{"formula": "Al₅CuNi₄", "sg": "P4/mmm", "case": "(001) facet", "xc": "ML-r2SCAN meta-GGA", "work function Φ [eV]": 4.63}
{"formula": "ZrAu₂Pt₂O₅", "sg": "Pmn2₁", "xc": "ML-HSE06 hybrid DFT", "estimated energy gap [eV]": 0.00}
{"formula": "Sc₂Ag₃YS₆", "sg": "C2/m", "xc": "ML-HSE06 hybrid DFT", "remark": "without LO-TO splitting", "top zone-centre optical mode [cm⁻¹]": 346}
{"formula": "YTa₇O₁₉ (yttrium heptatantalate)", "sg": "P321", "xc": "ML-r2SCAN meta-GGA", "total (electronic + ionic) dielectric constant": 44.0}